These calculated values have been blurred a little, so none is exact.

Approximate r2SCAN (VASP, relaxed, force limit: 0.01, spin orbit: False) puts the segregation energy with respect to a bulk site for the Sn-doped a-Ti₀.₅₀Si₀.₅₀/Si contact (sample 14, dopant on Si site 3 in the film, coordination 7 Ti + 3 Si) at about 0.5 eV.
The predicted segregation energy with respect to a bulk site for C_Ge on the film side of the a-Ti₀.₃₃(Si,Ge)0.67/Si₀.₅Ge₀.₅ interface (site 9, coordinated by 7 Ti and 1 Si, sample 2), using approximate r2SCAN (VASP, relaxed), is about -0.3 eV.
Modelling the Si₀.₅Ge₀.₅/amorphous Ti₀.₅₀(Si,Ge)0.50 interface (sample 13) with Se in place of Si at site 2 of layer 4 (neighboring atoms: 2 Ge and 2 Si) with approximate HSE06 (VASP, unrelaxed, k points: 2), one finds that the segregation energy with respect to a bulk site is -1.02 eV.
Approximate r2SCAN (Ansatz, on VASP's structure) | the Si/amorphous Ti₀.₅₀Si₀.₅₀ interface (sample 15) with Sb in place of Si at site 4 of layer 2 (neighboring atoms: 1 Ti and 4 Si) | segregation energy with respect to a bulk site | about -0.51 eV
The table lists the approximate r2SCAN (VASP, relaxed, spin orbit: False) segregation energy with respect to a bulk site for sample 3 of the contact of amorphous Ni₀.₅₀Si₀.₅₀ on silicon with Si replaced by In at plane 3, site 2 (4 Si neighbours) as 0.05 eV.
Estimated segregation energy with respect to a bulk site for Sb for Si in plane 2 (site 3, with 1 Ti and 4 Si as neighbours) at a contact of amorphous Ti0.50Si0.50 on Si, sample 17 (approximate HSE06 + spin-orbit coupling): -0.5 eV.
With approximate HSE06 (VASP, unrelaxed), the segregation energy with respect to a bulk site for sample 14 of the contact of amorphous Ti₀.₅₀Si₀.₅₀ on silicon with Si replaced by As at plane 4, site 4 (4 Si neighbours) is -0.15 eV.
Next is the Si/amorphous Mo₀.₃₃Si₀.₆₇ interface (sample 1) with As in place of Si at site 2 of layer 1 (neighboring atoms: 2 Mo and 3 Si), where approximate r2SCAN (VASP, unrelaxed) puts the segregation energy with respect to a bulk site at about -0.20 eV.
Modelling sample 14 of the contact of amorphous Ti₀.₅₀Si₀.₅₀ on silicon with Si replaced by S at plane 2, site 1 (4 Si neighbours) with approximate HSE06 + spin-orbit coupling, one finds that the segregation energy with respect to a bulk site is about -2.1 eV.
The approximate HSE06 + spin-orbit coupling result for the segregation energy with respect to a bulk site of C in a void of the film (site 2, with 1 Ti as neighbours) at a contact of amorphous Ti0.33(Si,Ge)0.67 on Si0.5Ge0.5, sample 4 is -0.81 eV.
